Approximate values: calculated results with some random noise added.

In the case of TiN(001)/rhombohedral trifluoride-type AlF3(01−12), the electron Schottky barrier from approximate r²SCAN+rVV10 with HSE06 band edges is about 0.76 eV.
For reference, the approximate r²SCAN with HSE06 band edges electron Schottky barrier for the interface between YPt3 and SiGe(110) (remark: this method failed its lab check) is about 0.93 eV.
Within approximate r²SCAN+rVV10 with HSE06 band edges, the electron Schottky barrier for a monoclinic TiO(001) contact to orthorhombic ZnGeN2(010) (remark: this method failed a lab check: a barrier's change between two metals on one substrate) comes to about 1.0 eV.
Within approximate r²SCAN with HSE06 band edges, the electron Schottky barrier for the interface between Hf2Si and 6H-SiC(0001) (remark: this method failed its lab check) comes to 1.09 eV.
Approximate r²SCAN with hybrid band edges band offset CBM(insulator) − CBM(semiconductor) for InGaAs2 with a Si0.8B0.2O1.9 overlayer (remark: a learned potential made the glass; this method failed its lab check): about 4.7 eV.
Approximate r²SCAN+rVV10 with HSE06 band edges | a trigonal SiTe2(01-11) contact to PbFCl-type CaHBr(001) (remark: this method failed a lab check: a barrier's change between two metals on one substrate) | electron Schottky barrier | 2.61 eV
Our approximate r²SCAN+rVV10 with HSE06 band edges estimate of the electron Schottky barrier for monolayer arsenene in contact with PdBi2 (remark: this method failed a lab check: a barrier's change between two contacts, against spectra) is 0.59 eV.
Density functional theory with approximate r²SCAN with HSE06 band edges puts the electron Schottky barrier for the interface between NiAs and Ge(001) (remark: this method failed its lab check) at 0.36 eV.
Using approximate r²SCAN with HSE06 band edges, we find that the electron Schottky barrier for the interface between CoSi2 and InAlAs2(001) (remark: this method failed a lab check: a barrier's change between two contacts on one III–V crystal; this method failed a lab check: a barrier's change between two nitrides or other such compounds on Si or Ge) is about 0.62 eV.
